Estimates, from a fitted model

Each compound, then its ML-estimated total thermal conductivity [W/m·K]
Ba₂YbY₂ClO₆ is 2.4
ZnP is 3.1
rhombohedral Ba₃LiSbO₆ [R-3c, #167] is 1.3
Ca₆Ti₃Pb₃Br₂O₁₄ is 1.5
ZrCoP is 10
Sc₀.₂₉Al₀.₇₁N is 11
Al₁₀CuO₁₆ is 10
RbAg2I3 is 0.16
Tl3SbO4 is 1.3
GaSi₂HO₆ is 4.7
Sr₀.₉Sm₀.₁TiTe₃ is 0.43
rhombohedral MnSnSe₃ [R-3, #148] is 1.7
Zr₀.₆₈V₀.₃₂CoSb is 7.7
BeGeAs₂ is 37
NaAg₉S₅ is 0.29
MoRuSb is 5.8
RhAgS₂ is 2.9
YbMg₂O₂ is 3.4
CuLaTe2 is 1.1
MnS₈Ta₄ is 4.7
Ti₆Co₂Se₁₃ is 1.2
Tl₉BiS₆ is 0.42
KCs₂I₃ is 0.8
Sn₀.₅₉Al₀.₄₁O₂ is 26
Na₃VSe₄ is 0.8
FeNbO is 13
BaZr(BSe₃)₂ is 0.9
Sr₂AlTeO₃F₅ is 1.2
CuNiS₂ is 7.4
Zr₀.₇₂CoSi₀.₂₈As is 4.4
Nd₂Ge₂O₇ is 2.2
K₃VSe₄ is 0.9